# Approximate values from a learned model for materials that may not exist (not simulated directly)

Task: estimate the ML-r²SCAN+rVV10 result for amorphous In62Si27Mg11 oxide (remark: a learned potential made the glass).
Answer: formation energy -2.25 eV/atom

Q: What does ML-r²SCAN+rVV10 give for a-N$_{0.52}$Si$_{0.48}$ (density 2.952 g/cm³) (remark: a learned potential made the glass)?
A: The formation energy is -0.92 eV/atom.

Q: What does ML-DFT (r2SCAN) give for B$_{21}$Co$_{34}$Fe$_{45}$ metallic glass (remark: a learned potential made the glass)?
A: The formation energy is 0.01 eV/atom.

Q: What does ML-DFT (r2SCAN) give for amorphous Co71Hf16La13 (remark: a learned potential made the glass)?
A: The formation energy is 0.00 eV/atom.